Estimates for ideal, clean interfaces

{"compound": "I4/mmm HfH2(101) on Cmcm CaTi2O4(001)", "method": "surrogate r2SCAN+rVV10", "ideal work of separation (W_sep) [J/m²]": 1.9}
{"compound": "BaS (100) (Fm-3m) grown on Ba2SnO4 (001) (I4/mmm)", "method": "surrogate r2SCAN+rVV10", "ideal work of separation (W_sep) [J/m²]": 0.4}
{"compound": "Cu (100) (Fm-3m) grown on V3B4 (001) (Immm)", "method": "surrogate r2SCAN+rVV10", "ideal work of separation (W_sep) [J/m²]": 3.6}
{"compound": "Pm-3m Ca3SnO(100) on I-42m Zr3GeO8(001)", "method": "surrogate r2SCAN+rVV10", "ideal work of separation (W_sep) [J/m²]": 1.6}
{"compound": "MoB2 (01-12) (R-3m) grown on ZnTe (110) (F-43m)", "method": "surrogate r2SCAN+rVV10", "remark": "this method failed a lab check: work of separation", "ideal work of separation (W_sep) [J/m²]": 1.2}
{"compound": "AuSn (10-10) (P63/mmc) grown on CrO2 (100) (P42/mnm)", "method": "surrogate r2SCAN+rVV10", "ideal work of separation (W_sep) [J/m²]": 1.2}
{"compound": "Co (0001) on a wolframite-structured ZnWO4 (010) substrate", "method": "surrogate r2SCAN+rVV10", "remark": "this method failed a lab check: a work of adhesion's change between two substrates", "separation work [J/m²]": 1}
{"compound": "Nb3Ge (100) (Pm-3n) grown on 4H SiC (11-20)", "method": "surrogate r2SCAN+rVV10", "remark": "this method failed a lab check: work of separation", "ideal work of separation (W_sep) [J/m²]": 3.5}